Formula	Method	Remark	Ideal work of separation (W_sep) [J/m^2]
R-3m SnSb2Te4(0001) on I-42d ZnSnAs2(110)	ML-r2SCAN+rVV10	this method failed a lab check	0.33
tetragonal Sn(110)/Al3Te(110) [Pm-3n] stack, lattice match 2	ML-r2SCAN+rVV10	this method failed a lab check	1.18
tetragonal CoGa3(111)/tetragonal Ti4O5(001) stack	ML-r2SCAN+rVV10	this method failed a lab check	1.77
R3m KBrO3(11-20) on I-4 Cu2ZnGeTe4(001)	ML-r2SCAN+rVV10	this method failed a lab check	0.38
rhombohedral RbHoS2(10-14)/orthorhombic AlO2H(100) stack	ML-r2SCAN+rVV10	this method failed a lab check	0.51
P42/mmc PtS(101) on Ima2 Ba2In2O5(100)	ML-r2SCAN+rVV10	this method failed a lab check	1.73
rhombohedral MgB9N(0001)/hexagonal CaAgAs(10-10) stack	ML-r2SCAN+rVV10	this method failed a lab check	2.13
Pnma IrSi(010) on Pm-3m ScPt3(110), fit 4	ML-r2SCAN+rVV10	this method failed a lab check	4.22
cubic ScAl3(100)/cubic CdTe(100) stack	ML-r2SCAN+rVV10	this method failed a lab check	1.18
rhombohedral RbTbSe2(10-14)/zinc-blende AlSb(110) stack	ML-r2SCAN+rVV10	this method failed a lab check	0.46
rock-salt NaI(100)/X1-La2SiO5(10-1) stack	ML-r2SCAN+rVV10	this method failed a lab check	0.53
InSe(0001) [P63/mmc]/trigonal Mg3Nb6O11(10-10) stack	ML-r2SCAN+rVV10	this method failed a lab check	0.91
orthorhombic Sb2Se3(101)/orthorhombic BaAu2P4(001) stack	ML-r2SCAN+rVV10	this method failed a lab check	0.58
R-3m AgScO2(0001) on Pmc21 AlInN2(110) [wurtzite (10-10)]	ML-r2SCAN+rVV10	this method failed a lab check	1.91
bcc Ta(100)/cubic HfC(100) stack	ML-r2SCAN+rVV10	this method failed a lab check	3.85
P42/mnm MgF2(100) on I4/mmm Ba2HfS4(001)	ML-r2SCAN+rVV10	this method failed a lab check	0.57
tetragonal AgGaS2(101)/orthorhombic KNbO3(100) stack	ML-r2SCAN+rVV10	this method failed a lab check	0.66
Fm-3m Ag(100) on P-3m1 Ni2In3(0001)	ML-r2SCAN+rVV10	this method failed a lab check	1.94
monoclinic HfTe3(10-1)/β-NaN3(01-12) stack	ML-r2SCAN+rVV10	this method failed a lab check	0.20
cubic LaSn3(111)/fcc Pd(111) stack	ML-r2SCAN+rVV10	this method failed a lab check	3.11
Fm-3m Rb2TeCl6(111) on R-3m PdCoO2(0001)	ML-r2SCAN+rVV10	this method failed a lab check	1.63
tetragonal Nb4N5(100)/hexagonal MgB2(10-11) stack	ML-r2SCAN+rVV10	this method failed a lab check	2.28
hexagonal V2AlC(0001)/tetragonal PbTiO3(100) stack	ML-r2SCAN+rVV10	this method failed a lab check	2.99
cubic CoGa(110)/α-V3S(101) stack	ML-r2SCAN+rVV10	this method failed a lab check	3.30
Fm-3m Ca(110) on Pm-3m NbRh3(100), fit 2	ML-r2SCAN+rVV10	this method failed a lab check	2.83
cubic ZrO2(110)/tetragonal Bi2O2Se(103) stack	ML-r2SCAN+rVV10	this method failed a lab check	1.29
tetragonal BaSrTi2O6(110) [perovskite (100)]/α-Ti3SiC2(0001) stack	ML-r2SCAN+rVV10	this method failed a lab check	3.38
TaN(10-10) [P-6m2]/orthorhombic IrGe(001) stack	ML-r2SCAN+rVV10	this method failed a lab check	1.63
hexagonal Tc(0001)/cubic LaSn3(111) stack	ML-r2SCAN+rVV10	this method failed a lab check	2.74
tetragonal SrMoO4(001)/TiO2(100) [P42/mnm] stack	ML-r2SCAN+rVV10	this method failed a lab check	0.77
Fm-3m ScB12(100) on P63/m Si3N4(0001)	ML-r2SCAN+rVV10	this method failed a lab check	3.82
I4/mcm CuAl2(101) on C2/m MgMoO4(110)	ML-r2SCAN+rVV10	this method failed a lab check	0.66